{"compound": "amorphous La0.6Hf0.4O1.07N0.42", "method": "ML-r2SCAN", "remark": "a learned potential made the glass", "dielectric constant κ (static)": 24.8}
{"compound": "amorphous Mo44B34Al22 oxide", "method": "ML-r2SCAN", "remark": "a learned potential made the glass", "dielectric constant κ (static)": 7.22}
{"compound": "amorphous Ga2O3–SiO2–Lu2O3 (74.5 mol% Ga2O3, 18.2 mol% SiO2, 7.3 mol% Lu2O3)", "method": "ML-r2SCAN", "remark": "a learned potential made the glass", "dielectric constant κ (static)": 10.6}
{"compound": "amorphous Zr51Ta24Hf13B12 oxide", "method": "ML-r2SCAN", "remark": "a learned potential made the glass", "dielectric constant κ (static)": 19.6}
{"compound": "amorphous Ga2O3–SnO2–HfO2 (30.7 mol% Ga2O3, 44.4 mol% SnO2, 24.8 mol% HfO2)", "method": "ML-r2SCAN", "remark": "a learned potential made the glass", "dielectric constant κ (static)": 14.0}
{"compound": "amorphous In0.79Hf0.21O0.69N0.61", "method": "ML-r2SCAN", "remark": "a learned potential made the glass", "dielectric constant κ (static)": 20.9}
{"compound": "amorphous Ge74As13Sb13 (at.%)", "method": "ML-r2SCAN", "remark": "a learned potential made the glass", "dielectric constant κ (static)": 25.9}
{"compound": "amorphous In2O3-SnO2 (molar ratio 47.1:52.9)", "method": "ML-r2SCAN", "remark": "a learned potential made the glass", "dielectric constant κ (static)": 15.7}
{"compound": "amorphous Ge13Si7As13Te67 (at.%)", "method": "ML-r2SCAN", "remark": "a learned potential made the glass", "dielectric constant κ (static)": 21.8}
{"compound": "amorphous B2O3-Sc2O3-Al2O3 (molar ratio 55:31:14)", "method": "ML-r2SCAN", "remark": "a learned potential made the glass", "dielectric constant κ (static)": 8.5}
{"compound": "amorphous Si0.49Zr0.28Al0.23O0.25N1.09", "method": "ML-r2SCAN", "remark": "a learned potential made the glass", "dielectric constant κ (static)": 14.1}
{"compound": "amorphous Sb46P40Te14", "method": "ML-r2SCAN", "remark": "a learned potential made the glass", "dielectric constant κ (static)": 38.7}
{"compound": "amorphous Si0.84Ta0.16O1.62N0.31", "method": "ML-r2SCAN", "remark": "a learned potential made the glass", "dielectric constant κ (static)": 5.86}
{"compound": "amorphous ZrO2–TiO2–Al2O3 (88.2 mol% ZrO2, 9.2 mol% TiO2, 2.6 mol% Al2O3)", "method": "ML-r2SCAN", "remark": "a learned potential made the glass", "dielectric constant κ (static)": 23.5}
{"compound": "amorphous B59Lu29Si12 oxide", "method": "ML-r2SCAN", "remark": "a learned potential made the glass", "dielectric constant κ (static)": 7.03}
{"compound": "amorphous La49Ti39Si12 oxide", "method": "ML-r2SCAN", "remark": "a learned potential made the glass", "dielectric constant κ (static)": 21.6}